Estimates, from a fitted model

# ML-estimated room-temperature thermal conductivity [W/(m K)]; ML-estimated highest optical phonon frequency [cm⁻¹]; ML-estimated Debye temperature [K]
OsS3, 12.1 510 302
Pnma PrSAs2, 2.35 290 309
Sr4ErLa3O10, 1.12 610 376
Ho2Ti2S7, 0.93 390 323
Ag2SiAs2, 3.25 380 209
AgCCl5, 0.50 1100 140
Ba0.01Cr0.99PSe4, 2.93 490 208
DyHSe, 4.20 840 327
Cr3Hf3Sb4, 2.78 250 256
BiZnK, 2.11 170 171
CsFe(WO4)2, 2.25 1000 244
Cu3NbS3.77Se0.23, 3.40 430 289
TlSbO2, 2.03 570 181
Bi2LaLiO6Rb2, 0.82 640 226
Mg5Sr3Si4O16, 2.77 1000 590
CsYMo2O8, 2.36 950 264
Cu0.88Ag0.1Ga0.03In0.97Te2, 2.51 190 192
TlHfRb2Te7, 0.475 200 141
Ca4ErN0.3B2.7O10, 2.22 1400 495
Pb0.6Sn0.4O, 2.79 480 229
Co3RhCa4O10, 2.50 680 400
Mo6ScEr3K4O26, 1.95 960 301
Cd0.99Zn0.01Te, 4.07 150 160
Hf2K5F13, 1.41 560 273